Rough figures, taken from calculations and perturbed at random

Formula	Symmetry	Case	Functional	Remark	Result
As1 Ga1	-	complex formed by antisite gallium on the arsenic sublattice and antisite gallium on the arsenic sublattice	approximate HSE06	-	transition level above valence band (+2/+1) -0.06 eV
wurtzite GaN	P63mc	As on N's site next to Be on Ga's site	approximate HSE06	As_N–Be_Ga can rearrange into a lower defect	transition level above valence band (+2/+1) 0.61 eV
monoclinic HfO2	-	complex formed by a substitutional strontium impurity at the hafnium site and a substitutional tungsten impurity at the hafnium site	approximate HSE06	-	transition level above valence band (-2/-3) 5.42 eV
alpha-quartz GeO2	-	substitutional magnesium impurity at the germanium site	approximate HSE06	-	transition level above valence band (-1/-2) 2.8 eV
rutile TiO2	P42/mnm	Mg on Ti's site	approximate HSE06	sensitive to the host's soft mode	transition level above valence band (0/-2) 0.4 eV
α-Al2O3	R-3c	complex formed by a substitutional carbon impurity at the oxygen site and a substitutional yttrium impurity at the aluminum site	approximate HSE06	C_O–Y_Al(-2) has rearranged away from the named sites	transition level above valence band (-1/-2) 4.85 eV
alpha-quartz SiO2	-	complex formed by a substitutional boron impurity at the silicon site and the fluorine interstitial	approximate HSE06	B_Si–F_i(-2) is lower with its parts further apart; B_Si–F_i can rearrange into a lower defect	transition level above valence band (-1/-2) 4.01 eV
4H-SiC	-	complex formed by the nitrogen interstitial and the nitrogen interstitial	approximate HSE06	-	transition level above valence band (0/-2) 2.79 eV
monoclinic Ga2O3	-	substitutional lithium impurity at the gallium site	approximate HSE06	-	transition level above valence band (-1/-2) 1.41 eV
β-Si3N4	P63/m	complex formed by a substitutional carbon impurity at the silicon site and the oxygen interstitial	approximate HSE06	C_Si–O_i(+2) can rearrange into a lower defect; C_Si–O_i(0) can rearrange into a lower defect; C_Si–O_i can rearrange into a lower defect; the host may rearrange around C_Si–O_i(+2)	transition level above valence band (+2/0) -0.61 eV
Hf1 O4 Zr1	Pc	complex formed by a substitutional lanthanum impurity at the zirconium site and a substitutional nitrogen impurity at the oxygen site, ordered alloy	approximate HSE06	-	transition level above valence band (+2/+1) 1.02 eV
diamond cubic Si	Fd-3m	N on Si's site	approximate HSE06	-	transition level above valence band (+1/0) 0.78 eV
m-ZrO2	-	complex formed by a substitutional calcium impurity at the zirconium site and a substitutional calcium impurity at the zirconium site	approximate HSE06	the host may rearrange around Ca_Zr–Ca_Zr(0); the host may rearrange around Ca_Zr–Ca_Zr(-1)	transition level above valence band (0/-1) 0.95 eV
Al1 N1	-	complex formed by a substitutional carbon impurity at the nitrogen site and a substitutional zirconium impurity at the aluminum site	approximate HSE06	-	transition level above valence band (+3/+1) -0.11 eV
alpha-BeO	-	complex formed by a substitutional boron impurity at the beryllium site and an oxygen-site vacancy	approximate HSE06	B_Be–v_O can rearrange into a lower defect	transition level above valence band (+3/+1) 3.4 eV
C	Fd-3m	complex formed by substitutional beryllium and substitutional magnesium	approximate HSE06	-	transition level above valence band (-1/-2) 3.35 eV
rhombohedral LaAlO3	-	complex formed by a lanthanum-site vacancy and the hydrogen interstitial	approximate HSE06	the host may rearrange around v_La–H_i(+1); the host may rearrange around v_La–H_i(0)	transition level above valence band (+1/0) 0.57 eV
α-CaF2	-	complex formed by a substitutional lanthanum impurity at the calcium site and a substitutional sodium impurity at the calcium site	approximate HSE06	-	transition level above valence band (+1/0) 0.18 eV
molybdenite (MoS2)	P63/mmc	complex formed by a substitutional fluorine impurity at the sulfur site and a substitutional phosphorus impurity at the sulfur site	approximate HSE06	F_S–P_S(-2) has its parts in two layers; at or just beyond a band edge in HSE06	transition level above valence band (-1/-2) 1.56 eV
HfSiO4	I41/amd	Al on Si's site next to Si on Hf's site	approximate HSE06	Al_Si–Si_Hf(+1) can rearrange into a lower defect; Al_Si–Si_Hf can rearrange into a lower defect; the host may rearrange around Al_Si–Si_Hf(+1); the host may rearrange around Al_Si–Si_Hf(+2)	transition level above valence band (+2/+1) 0.58 eV
CuAu-type InGaAs2	-	complex formed by a substitutional beryllium impurity at the gallium site and a gallium-site vacancy, ordered alloy	approximate HSE06	Be_Ga–v_Ga(0) can rearrange into a lower defect; the host may rearrange around Be_Ga–v_Ga(0); Be_Ga–v_Ga(-1) can rearrange into a lower defect; Be_Ga–v_Ga can rearrange into a lower defect	transition level above valence band (0/-1) 0.11 eV
zinc-blende SiGe	F-43m	P on Ge's site next to P on Ge's site, an ordered alloy	approximate HSE06	P_Ge–P_Ge can rearrange into a lower defect	transition level above valence band (+2/+1) 0.85 eV
Ga1 In1 O4 Zn1	P2/m	complex formed by a substitutional lithium impurity at the zinc site and the hydrogen interstitial, ordered alloy	approximate HSE06	-	transition level above valence band (+1/0) 0.31 eV
hexagonal La2O3	P-3m1	Ge on La's site next to Hf on La's site	approximate HSE06	the host may rearrange around Ge_La–Hf_La(0); the host may rearrange around Ge_La–Hf_La(-2)	transition level above valence band (0/-2) 4.36 eV
2H-WSe2	-	complex formed by a substitutional molybdenum impurity at the tungsten site and a substitutional phosphorus impurity at the selenium site	approximate HSE06	-	transition level above valence band (0/-1) 0.3 eV
cubic In2O3	-	complex formed by a substitutional carbon impurity at the oxygen site and the hydrogen interstitial	approximate HSE06	the host may rearrange around C_O–H_i(+5); C_O–H_i(+5) may not be converged; the host may rearrange around C_O–H_i(+3)	transition level above valence band (+5/+3) 1.46 eV